Estimates for ideal, clean interfaces

At the ML-estimated r2SCAN+rVV10 level, the WSi2(110)/GaAs(110) interface (remark: this method failed a lab check: work of separation) shows a work of separation of 1.54 J/m².

At the ML-estimated r2SCAN+rVV10 level, the Ag2SeO4(001)/MgBr2(0001) interface shows a work of separation of 0.25 J/m².

At the ML-estimated r2SCAN+rVV10 level, the NbC(100)/LiGa(111) interface shows a work of separation of 1.25 J/m².

At the ML-estimated r2SCAN+rVV10 level, a film of Sn(100) on B-terminated MgB2(0001) (remark: this method has passed no lab check, and failed one on pairs that react) shows a work of separation of 2.3 J/m².

At the ML-estimated r2SCAN+rVV10 level, the Ag(100)/PrCd(110) interface shows a work of separation of 2.02 J/m².

According to ML-estimated r2SCAN+rVV10, a film of Ni(001) on MoB(110) (remark: this method has passed no lab check, and failed one on pairs that react) has a work of separation of 4.26 J/m².

At the ML-estimated r2SCAN+rVV10 level, P63/mmc Hf2S(0001) on I4/mmm WSi2(110) shows a work of separation of 4.38 J/m².

According to ML-estimated r2SCAN+rVV10, a film of Ti(0001) on NaTaO3(120) (remark: this method failed a lab check: a work of adhesion's change between two substrates) has a work of separation of 2.27 J/m².

At the ML-estimated r2SCAN+rVV10 level, the Hf5Ge3(10-10)/Ag2F(10-10) interface shows a work of separation of 3.57 J/m².

At the ML-estimated r2SCAN+rVV10 level, a film of Ag(001) on Zr-terminated ZrB2(0001) (remark: this method has passed no lab check, and failed one on pairs that react) shows a work of separation of 3.29 J/m².

According to ML-estimated r2SCAN+rVV10, Fm-3m YP(100) on I-42m Cu2CdSnS4(001) (remark: this method failed a lab check: work of separation) has a work of separation of 1.07 J/m².

According to ML-estimated r2SCAN+rVV10, P41212 Ti5Si4(001) on P6/mmm VB2(10-12) has a work of separation of 4.11 J/m².

According to ML-estimated r2SCAN+rVV10, the cubic GeTe(100)/LaP(100) interface has a work of separation of 1.25 J/m².

At the ML-estimated r2SCAN+rVV10 level, the BaO(100)/InS(100) interface shows a work of separation of 0.38 J/m².

At the ML-estimated r2SCAN+rVV10 level, a film of Be(0001) on Si-terminated Ti3SiC2(0001) (remark: this method has passed no lab check, and failed one on pairs that react) shows a work of separation of 2.56 J/m².

According to ML-estimated r2SCAN+rVV10, the ZrC(100)/Au2O3(100) interface (remark: this method failed a lab check: work of separation) has a work of separation of 3.06 J/m².